Hf3Se2S4 (C2/m) / ML-r2SCAN+rVV10 / direction-averaged coefficient of linear thermal expansion (CLTE) at 300 K: 11 ppm/K
TaNbCS2 (P3m1) / ML-r2SCAN+rVV10, quasi-harmonic to first order / average linear CTE at 300 K (r2SCAN): 8 ppm/K